## SbCSeSN2F6 (P2_1/c), Sb_{i}
an ML model of the study of a defect (r2SCAN+rVV10, against HSE06's band edges) results
remark: further charges may be stable
E_form (mid-gap Fermi level, growth conditions favoring the defect): 4.37 eV

## ScSe2 (C2/m), F on Se's site, in the growth that favours it most
ML-r2SCAN with HSE06 band edges results
remark: further charges may be stable
formation energy ΔEf with the Fermi level at the center of the bandgap: 1.15 eV

## La3Ag3Bi4 (I-43d), interstitial B
an ML model of the study of a defect (r2SCAN+rVV10, against HSE06's band edges) results
remark: further charges may be stable
E_form (mid-gap Fermi level, growth conditions favoring the defect): 3.59 eV

## hexaindium heptasulfide (P2_1/m), Sn_{S}, growth conditions most conducive to defect formation
ML-r2SCAN with HSE06 band edges results
remark: further charges may be stable
formation energy ΔEf with the Fermi level at the center of the bandgap: 1.63 eV

## SnHgAg2Te3S (Cm), Li_{Hg}, growth conditions most conducive to defect formation
ML-r2SCAN+rVV10 with HSE06 band edges results
remark: further charges may be stable
formation energy ΔEf with the Fermi level at the center of the bandgap: 0.40 eV

## Cu6Cd3Sn3Se4S8 (P1), Cu vacancy, in the growth that favours it most
ML-r2SCAN with HSE06 band edges results
remark: further charges may be stable
formation energy ΔEf with the Fermi level at the center of the bandgap: 0.45 eV

## CdCu2GeTe3Se (Cm), H_{i}
an ML model of the study of a defect (r2SCAN+rVV10, against HSE06's band edges) results
remark: further charges may be stable
E_form (mid-gap Fermi level, growth conditions favoring the defect): 1.71 eV

## Ba4Nb2O9 (P63/m), La on Ba's site, in the growth that favours it most
ML-r2SCAN with HSE06 band edges results
remark: further charges may be stable
formation energy ΔEf with the Fermi level at the center of the bandgap: -1.21 eV

## GeAsSe (Pnna), H_{i}
an ML model of the study of a defect (r2SCAN+rVV10, against HSE06's band edges) results
remark: further charges may be stable
E_form (mid-gap Fermi level, growth conditions favoring the defect): 1.41 eV

## Ba6Bi2AsP (P21/c), Bi vacancy, in the growth that favours it most
ML-r2SCAN+rVV10 with HSE06 band edges results
remark: further charges may be stable
formation energy ΔEf with the Fermi level at the center of the bandgap: 1.14 eV

## BeCdSe2 (I-42d), P_{Se}
an ML model of the study of a defect (r2SCAN, against HSE06's band edges, with one trapped carrier's self-interaction removed) results
remark: further charges may be stable
E_form (mid-gap Fermi level, growth conditions favoring the defect): 0.65 eV

## LiGa2Al3O8 (P4332), interstitial H
an ML model of the study of a defect (r2SCAN, against HSE06's band edges) results
remark: further charges may be stable
E_form (mid-gap Fermi level, growth conditions favoring the defect): 1.17 eV

## Bi2Mo3O12 (P21/c), V on Bi's site
an ML model of the study of a defect (r2SCAN, against HSE06's band edges) results
remark: further charges may be stable
E_form (mid-gap Fermi level, growth conditions favoring the defect): 1.64 eV

## Mg16Se13S3 (P6_3/mmc), Va_{S}, growth conditions most conducive to defect formation
ML-r2SCAN with HSE06 band edges results
remark: further charges may be stable
formation energy ΔEf with the Fermi level at the center of the bandgap: 0.28 eV

## Zr3Ge2O10 (I4_1/a), Zr_{Ge}, growth conditions most conducive to defect formation
ML-r2SCAN with HSE06 band edges results
remark: further charges may be stable
formation energy ΔEf with the Fermi level at the center of the bandgap: 0.65 eV

## BaTe2 (I4/mcm), C on Te's site, in the growth that favours it most
ML-r2SCAN+rVV10 with HSE06 band edges results
remark: further charges may be stable
formation energy ΔEf with the Fermi level at the center of the bandgap: 4.99 eV

## BeZn3Se4 (P-43m), Ni_{Zn}
an ML model of the study of a defect (r2SCAN, against HSE06's band edges) results
remark: further charges may be stable
E_form (mid-gap Fermi level, growth conditions favoring the defect): 0.48 eV

## cadmium diphosphide (P4_32_12), Ga_{P}
an ML model of the study of a defect (r2SCAN, against HSE06's band edges) results
remark: further charges may be stable
E_form (mid-gap Fermi level, growth conditions favoring the defect): 1.68 eV

## B4C (Cm), interstitial H
an ML model of the study of a defect (r2SCAN, against HSE06's band edges) results
remark: further charges may be stable
E_form (mid-gap Fermi level, growth conditions favoring the defect): 2.37 eV

## K2Sb2SeS3 (P1), Zr on Sb's site, in the growth that favours it most
ML-r2SCAN+rVV10 with HSE06 band edges results
remark: further charges may be stable
formation energy ΔEf with the Fermi level at the center of the bandgap: 1.68 eV

## Y12Na3KO20 (P-1), Va_{Y}, growth conditions most conducive to defect formation
ML-r2SCAN+rVV10 with HSE06 band edges results
remark: further charges may be stable
formation energy ΔEf with the Fermi level at the center of the bandgap: 1.84 eV

## Al8SbAs7 (F-43m), Fe_{Sb}, growth conditions most conducive to defect formation
ML-r2SCAN with HSE06 band edges results
remark: further charges may be stable
formation energy ΔEf with the Fermi level at the center of the bandgap: 1.64 eV

## barium hexafluoroantimonate (P-1), Cu_{Sb}, growth conditions most conducive to defect formation
ML-r2SCAN+rVV10 with HSE06 band edges results
remark: further charges may be stable
formation energy ΔEf with the Fermi level at the center of the bandgap: 2.02 eV

## YZnAsH4C5O3 (P1), N on O's site, in the growth that favours it most
ML-r2SCAN with HSE06 band edges results
remark: further charges may be stable
formation energy ΔEf with the Fermi level at the center of the bandgap: 2.07 eV

## RbK5As2 (P3m1), As vacancy, in the growth that favours it most
ML-r2SCAN+rVV10 with HSE06 band edges results
remark: further charges may be stable
formation energy ΔEf with the Fermi level at the center of the bandgap: 0.16 eV

## ScAlTe3 (Cmc21), interstitial H
an ML model of the study of a defect (r2SCAN+rVV10, against HSE06's band edges) results
remark: further charges may be stable
E_form (mid-gap Fermi level, growth conditions favoring the defect): 1.51 eV

## AlLaCaO4 (Cmcm), Al_{i}, growth conditions most conducive to defect formation
ML-r2SCAN with HSE06 band edges results
remark: further charges may be stable
formation energy ΔEf with the Fermi level at the center of the bandgap: 1.22 eV

## AgSrP (P6_3/mmc), Pd_{Ag}, growth conditions most conducive to defect formation
ML-r2SCAN with HSE06 band edges results
remark: further charges may be stable
formation energy ΔEf with the Fermi level at the center of the bandgap: 0.17 eV

## Cu2K4Te2C (P-1), Zn_{Cu}
an ML model of the study of a defect (r2SCAN, against HSE06's band edges) results
remark: further charges may be stable
E_form (mid-gap Fermi level, growth conditions favoring the defect): 0.95 eV

## magnesium orthosilicate (P4_122), Va_{O}
an ML model of the study of a defect (r2SCAN, against HSE06's band edges) results
remark: further charges may be stable
E_form (mid-gap Fermi level, growth conditions favoring the defect): 2.53 eV

## wurtz-stannite CdAg2GeS4, As_{Ge}, growth conditions most conducive to defect formation
ML-r2SCAN with HSE06 band edges results
remark: further charges may be stable
formation energy ΔEf with the Fermi level at the center of the bandgap: 0.71 eV

## CdLaCsTe3 (Cmcm), Sn_{Cd}
an ML model of the study of a defect (r2SCAN, against HSE06's band edges, with one trapped carrier's self-interaction removed) results
remark: further charges may be stable
E_form (mid-gap Fermi level, growth conditions favoring the defect): 0.60 eV